Machine-learning estimates, not calculations

Within ML-predicted DFT-HSE06, Mg on C's site next to Ti on Si's site in 4H-SiC (P63mc) is found to have a binding energy (positive if they attract) (Mg_C(+1) + Ti_Si(0) → Mg_C–Ti_Si(+1)) of 1.05 eV.

Within ML-estimated DFT-HSE06, Mn on Hf's site next to Sr on Hf's site in HfZrO4 (Pc) (an ordered alloy) is found to have a binding energy (positive if they attract) (between neutral defects) of 0.72 eV.

A defect pair of beryllium substituting for gallium and cadmium substituting for gallium in GaP was studied in surrogate DFT-HSE06, where its binding energy (positive if they attract) (Be_Ga(-1) + Cd_Ga(-1) → Be_Ga–Cd_Ga(-2)) equals -0.29 eV.

A defect pair of selenium substituting for nitrogen and titanium substituting for gallium in GaN was studied in surrogate DFT-HSE06, where its binding energy (positive if they attract) (Se_N(+1) + Ti_Ga(+1) → Se_N–Ti_Ga(+2)) equals -0.49 eV.

A defect pair of zinc substituting for gallium and the beryllium interstitial in GaAs was studied in ML-estimated DFT-HSE06, where its binding energy (positive if they attract) (Fermi level at mid-gap) equals 0.94 eV.

Within estimated DFT-HSE06, a defect pair of strontium substituting for zirconium and the chromium interstitial in m-ZrO<sub>2</sub> is found to have a binding energy (positive if they attract) (between neutral defects) of 5.34 eV.

Within ML-estimated DFT-HSE06, a defect pair of lanthanum substituting for strontium and tungsten substituting for strontium in tetragonal TiSrO<sub>3</sub> is found to have a binding energy (positive if they attract) (between neutral defects) of 0.07 eV.

A defect pair of hafnium substituting for gallium and molybdenum substituting for gallium in monoclinic Ga<sub>2</sub>O<sub>3</sub> was studied in estimated DFT-HSE06, where its binding energy (positive if they attract) (Hf_Ga(+1) + Mo_Ga(+2) → Hf_Ga–Mo_Ga(+3)) equals -0.69 eV.